Machine-learning estimates, not calculations

| Formula | Method | Remark | Result |
|---|---|---|---|
| Fm-3m Ag(100) on Pm-3m SrTl(111) | surrogate r²SCAN+rVV10 | - | work of separation (WoS) 1.62 J/m2 |
| tetragonal CoSn2(110)/cubic BaO(100) junction | surrogate r²SCAN+rVV10 | this method failed a lab check: work of separation | work of separation (WoS) 0.82 J/m2 |
| hexagonal Mg(10-10)/orthorhombic Ta3N5(001) junction | surrogate r²SCAN+rVV10 | this method failed a lab check: work of separation | work of separation (WoS) 1.96 J/m2 |
| α-V3S(110)/tetragonal InGaSb2(100) [zincblende (110)] junction | surrogate r²SCAN+rVV10 | this method failed a lab check: work of separation | work of separation (WoS) 1.58 J/m2 |
| Im-3m Fe(100) on C2/m BaBiO3(010) | surrogate r²SCAN+rVV10 | this method failed a lab check: work of separation | work of separation (WoS) 2.47 J/m2 |
| tetragonal PdHg(110)/tetragonal CoSn2(101) junction | surrogate r²SCAN+rVV10 | - | work of separation (WoS) 1.79 J/m2 |
| P63/mmc Ti3AlC2(0001) on P63/mmc K3Sb(10-10) | surrogate r²SCAN+rVV10 | this method failed a lab check: work of separation | work of separation (WoS) 1.02 J/m2 |
| mullite-type Bi2Al4O9(001)/cubic Cu3NbSe4(100) junction | surrogate r²SCAN+rVV10 | - | work of separation (WoS) 0.63 J/m2 |
| I41/amd Sn(101) on P63/mmc La(0001) | surrogate r²SCAN+rVV10 | - | work of separation (WoS) 2.32 J/m2 |
| F-43m BeS(100) on P63mc AlN(10-10) | surrogate r²SCAN+rVV10 | - | work of separation (WoS) 2.09 J/m2 |
| cubic Cs2GeF6(110)/cubic GeTe(110) junction | surrogate r²SCAN+rVV10 | - | work of separation (WoS) 0.26 J/m2 |
| hexagonal BaAgSb(10-10)/cubic K2SnCl6(110) junction | surrogate r²SCAN+rVV10 | - | work of separation (WoS) 1.05 J/m2 |
| 4H-CdBr2(0001) [4H polytype]/tetragonal AlInAs2(100) [zincblende (110)] junction | surrogate r²SCAN+rVV10 | - | work of separation (WoS) 0.18 J/m2 |
| Pbcn W2C(010) on I-42d AgInS2(101) | surrogate r²SCAN+rVV10 | this method failed a lab check: work of separation | work of separation (WoS) 2.6 J/m2 |
| AuCu3-type TmIn3(110)/orthorhombic Au2O3(010) junction | surrogate r²SCAN+rVV10 | this method failed a lab check: work of separation | work of separation (WoS) 4.14 J/m2 |
| P4/mmm TaRu(110) on Pnma Ir2Si(001) | surrogate r²SCAN+rVV10 | - | work of separation (WoS) 4.91 J/m2 |
| fcc Pd(100)/cubic BaSnO3(100) junction | surrogate r²SCAN+rVV10 | this method failed a lab check: work of separation | work of separation (WoS) 1.8 J/m2 |
| P63/mmc Ta4AlC3(0001) on P63/mmc Ta2AlC(0001) | surrogate r²SCAN+rVV10 | - | work of separation (WoS) 6.6 J/m2 |
| trigonal Sb2Te(0001)/rhombohedral HgIn(01-12) junction | surrogate r²SCAN+rVV10 | - | work of separation (WoS) 0.52 J/m2 |
| I4/mcm Mo5Ge3(110) on R-3c AlF3(11-20) | surrogate r²SCAN+rVV10 | this method failed a lab check: work of separation | work of separation (WoS) 0.7 J/m2 |
| TiSi2(001) (Fddd)/bcc Nb(111) junction | surrogate r²SCAN+rVV10 | - | work of separation (WoS) 4.21 J/m2 |
| cubic ScPt3(110)/orthorhombic NiSi(001) junction | surrogate r²SCAN+rVV10 | - | work of separation (WoS) 4.19 J/m2 |
| Td-TaIrTe4(001)/fcc Ni(111) junction | surrogate r²SCAN+rVV10 | - | work of separation (WoS) 1.63 J/m2 |
| tetragonal V8N(110)/cubic Li2S(110) junction | surrogate r²SCAN+rVV10 | this method failed a lab check: work of separation | work of separation (WoS) 1.49 J/m2 |
| P63/mmc Ti(0001) on Pnnm OsP2(001) | surrogate r²SCAN+rVV10 | this method failed a lab check: work of separation | work of separation (WoS) 5.3 J/m2 |
| hexagonal YCu5(11-21)/hexagonal WN(10-10) junction | surrogate r²SCAN+rVV10 | - | work of separation (WoS) 2.43 J/m2 |
| hexagonal YB2(11-20)/orthorhombic ScAlN2(110) [wurtzite (10-10)] junction | surrogate r²SCAN+rVV10 | this method failed a lab check: work of separation | work of separation (WoS) 2 J/m2 |
| orthorhombic SrRuO3(010)/orthorhombic CoGe2(111) junction | surrogate r²SCAN+rVV10 | - | work of separation (WoS) 2.25 J/m2 |
| La(001) on TaN-ended Ta2N(10−11) (ε-Fe2N structure) | surrogate r²SCAN+rVV10 | this method has passed no lab check, and failed one on pairs that react | interfacial cleavage energy 2.51 J/m2 |
| Im-3m Li(111) on Fm-3m SrCl2(111) | surrogate r²SCAN+rVV10 | this method failed a lab check: work of separation | work of separation (WoS) 0.39 J/m2 |
| fcc Co(100)/cubic Cu3TaS4(100) junction | surrogate r²SCAN+rVV10 | this method failed a lab check: work of separation | work of separation (WoS) 1.9 J/m2 |
| P42/mnm CrO2(101) on Pm-3m TiTc(111) | surrogate r²SCAN+rVV10 | - | work of separation (WoS) 4.48 J/m2 |